Machine-learning estimates, not calculations

At the ML-predicted r2SCAN+rVV10 level, Cu2GeTe3(010) on a SrAs(10-10) substrate (remark: this method failed a lab check: work of separation) shows a W_sep of 0.89 J/m².
At the ML-predicted r2SCAN+rVV10 level, Cu2SnTe3(010) on a TmMg(110) substrate shows a W_sep of 1.93 J/m².
According to ML-predicted r2SCAN+rVV10, Bi2Ru2O7(110) on a Cu2GeS3(010) substrate (remark: this method failed a lab check: work of separation) has a W_sep of 1.48 J/m².
According to ML-predicted r2SCAN+rVV10, Fd-3m ScNi2(111) on I4/mcm Hf2Ge(101) has a W_sep of 3.79 J/m².
According to ML-predicted r2SCAN+rVV10, Pnma Ni3B(010) on Fm-3m Rh(100) has a W_sep of 5.01 J/m².
According to ML-predicted r2SCAN+rVV10, Pm-3m VIr3(100) on P4/nmm LiOH(001) (remark: this method failed a lab check: work of separation) has a W_sep of 0.83 J/m².
At the ML-predicted r2SCAN+rVV10 level, P-3m1 CaMg2Sb2(0001) on Cmc21 Cs2S3(110) shows a W_sep of 0.36 J/m².
According to ML-predicted r2SCAN+rVV10, ZnAl2O4(110) on an AlP(110) substrate has a W_sep of 1.8 J/m².
According to ML-predicted r2SCAN+rVV10, I41/amd WB(112) on Fm-3m Al(111) has a W_sep of 2.98 J/m².
At the ML-predicted r2SCAN+rVV10 level, HfO2(110) (polar orthorhombic hafnia structure) with a Sb(0001) overlayer (remark: this method failed a lab check: a work of adhesion's change between two substrates) shows a W_sep of 0.58 J/m².
At the ML-predicted r2SCAN+rVV10 level, SrPd5(0001) on a PrCd(111) substrate shows a W_sep of 4.05 J/m².
According to ML-predicted r2SCAN+rVV10, LaPO4(001) (monazite structure) with a Co(0001) overlayer (remark: this method failed a lab check: a work of adhesion's change between two substrates) has a W_sep of 0.83 J/m².
At the ML-predicted r2SCAN+rVV10 level, Zr2InN(0001) on a LaYO3(110) substrate (remark: this method failed a lab check: work of separation) shows a W_sep of 1.88 J/m².
According to ML-predicted r2SCAN+rVV10, NiSb(10-10) on a Sb(0001) substrate has a W_sep of 0.5 J/m².
According to ML-predicted r2SCAN+rVV10, Fm-3m YH2(111) on F-43m LuNiSb(100) (remark: this method failed a lab check: work of separation) has a W_sep of 1.5 J/m².
According to ML-predicted r2SCAN+rVV10, Bi2TeO6(010) on a Si3Ge(112) [diamond structure (110)] substrate has a W_sep of 2.9 J/m².